Read every value below as a machine-learned estimate of what the stated method would give, not as a calculation or measurement. Some random noise has been added.

Entry for one Ga atom in place of a host Si atom in the interfacial region of ScPt/SiGe(001) (remark: an idealized interface): ML-predicted r2SCAN meta-GGA segregation energy (dopant energy at the best interface site minus that inside the semiconductor) = -1.4 eV.
Here the best-site segregation energy for an interstitial Hf atom at the junction of NbAl₃ and Si(001) (remark: an idealized interface) is given by ML-predicted r2SCAN meta-GGA as about -2.35 eV.
With the ML-predicted r2SCAN meta-GGA functional, the dopant segregation energy (best interface site relative to the semiconductor interior, negative if the interface is preferred) for Li at an interstitial site at the AuCu₃/Si(001) interface (remark: an idealized interface) works out to about -0.76 eV.
In this work, the segregation energy per atom (most stable interface position minus a position inside the semiconductor) for C occupying one Si site at the buried interface of amorphous Mg₀.₈Al₀.₂O₁.₁-covered Si(001) (remark: an idealized interface; a learned potential made the glass) at the ML-predicted r2SCAN meta-GGA level is -1.87 eV.
The interface segregation energy (referenced to the dopant inside the semiconductor, negative if the best interface site attracts it) obtained with ML-predicted r2SCAN meta-GGA for a single Al atom replacing Si at the buried interface of HfGe-covered SiGe(001) (remark: an idealized interface) is -0.4 eV.
The ML-predicted r2SCAN meta-GGA number for the dopant segregation energy (best interface site relative to the semiconductor interior, negative if the interface is preferred) of substitutional S on the Si site at the interface of SiGe(001) with an overlayer of Rh₂Si (remark: an idealized interface) is -1.8 eV.
We report the ML-predicted r2SCAN meta-GGA segregation energy (dopant energy at the best interface site minus that inside the semiconductor) for the Ti₂In₅/Si(001) heterointerface hosting a single Sn atom replacing Si (remark: an idealized interface) as -0.78 eV.
The table lists the ML-predicted r2SCAN meta-GGA segregation energy per atom (most stable interface position minus a position inside the semiconductor) for the Ta_i defect at the interface between amorphous HfO₂ and Si(001) (remark: an idealized interface; a learned potential made the glass) as 0.4 eV.
For interstitial Ni at the buried interface of Pt₃Sn-covered Ge(001) (remark: an idealized interface), the ML-predicted r2SCAN meta-GGA interfacial segregation energy (energy at the preferred interface site, taking the semiconductor interior as zero) is about -1.4 eV.
The interfacial dopant segregation energy for the B_Si substitutional defect where PtGe₂ meets Si(110) (remark: an idealized interface), according to ML-predicted r2SCAN meta-GGA, is -0.95 eV.
When Hf at an interstitial site in the interfacial region of Ta₂B/Si(111) (remark: an idealized interface) is treated with ML-predicted r2SCAN meta-GGA, the segregation energy (energy change on moving the dopant from inside the semiconductor to its most stable interface site) is -3.3 eV.
In the case of an interface between Nb (bcc) and Si(110) containing an extra Ta atom between lattice sites (remark: an idealized interface), the bulk-to-interface transfer energy (dopant energy at the best interface site minus that in the semiconductor) from ML-predicted r2SCAN meta-GGA is -2.0 eV.
For the YRh (relaxed from COD 2310893)/Si(111) heterointerface hosting an extra Ru atom between lattice sites (remark: an idealized interface), the ML-predicted r2SCAN meta-GGA best-site segregation energy is -2.7 eV.
The short answer is that the ML-predicted r2SCAN meta-GGA segregation energy (best interface site versus semiconductor bulk, negative values favour pile-up) for Al on the Ge sublattice placed at the PtSi (MnP type)-on-Ge(110) interface (remark: an idealized interface) is -1.7 eV.
Density functional theory with ML-predicted r2SCAN meta-GGA puts the segregation energy (energy change on moving the dopant from inside the semiconductor to its most stable interface site) for interstitial H placed at the Sc₅Sn₃-on-Si(001) interface (remark: an idealized interface) at -1.67 eV.
Checked the ML-predicted r2SCAN meta-GGA interfacial segregation energy for a substitutional Mg atom at the junction of Co and Si(001) (remark: an idealized interface) and got -3.4 eV.
